Q: What does ML-r2SCAN+rVV10 give for Zn$_{2}$AsTe$_{2}$ in bilayer form (remark: this method failed a lab check)?
A: The work of separation W$_{sep}$ is 0.308 J/m2.

Task: estimate the ML-r2SCAN+rVV10 result for MnTe in bilayer form (remark: this method failed a lab check).
Answer: work of separation W$_{sep}$ 0.318 J/m2

Task: estimate the ML-r2SCAN+rVV10 with HSE06 band edges result for monolayer ZrNCl on Ag(110) (remark: this method failed a lab check).
Answer: n-SBH 0.08 eV

Task: estimate the ML-r²SCAN result for the (01$\bar{1}$) surface of Ca$_{3}$Sc$_{3}$N$_{5}$ [P$\bar{1}$, no. 2].
Answer: E$_{vac}$ − E$_{VBM}$ 2.92 eV

Q: What does ML-r²SCAN give for Sr$_{4}$Bi$_{3}$Ge [Pmm2, no. 25]?
A: The incompressibility is 32.8 GPa.

Q: What does ML-r²SCAN give for amorphous As–Te–Se (24 at.% As, 51 at.% Te and 25 at.% Se) (remark: a learned potential made the glass)?
A: The low-frequency dielectric constant is 23.2.

Task: estimate the ML-r²SCAN result for MgCaPtO$_{4}$ [Imma, no. 74].
Answer: isotropic average of the lattice thermal conductivity tensor at room temperature without isotopic disorder (phonon Boltzmann equation, r2SCAN meta-GGA) 18.5 W/(m K)

Task: estimate the ML-r²SCAN result for the (0001) surface of CrFe$_{7}$Al$_{4}$ [P$\bar{3}$m1, no. 164].
Answer: r2SCAN E$_{ad}$(H$_{2}$O) -0.69 eV